Compound	Symmetry	Case	Functional	Remark	Result
Mn4VCr3O8	Pbcn	at 300 K	ML-r2SCAN+U	-	κL (isotopically pure) 14.7 W/(m·K)
Ba4Y4S5O5	Cm, monoclinic	missing S atom	ML-r2SCAN+rVV10 with HSE06 band edges	further charges may be stable	(+/0) level relative to the valence band maximum 3.05 eV
Ba2AuScO6	Fm-3m, cubic	-	ML-r2SCAN	without LO-TO splitting	highest Γ-point phonon frequency 719 cm-1
neodymium(III) telluride (Nd2Te3)	Pnma, orthorhombic	(410) face, from the bulk band edges	ML-HSE06	4f levels left out	valence band maximum below the vacuum level 4.96 eV